## P-1 HfZrO4(001) [baddeleyite (001)] on P21/c La2SiO5(100)
ML-r²SCAN+rVV10 with HSE06 band edges results
CBO (HfZrO4 − La2SiO5): -0.96 eV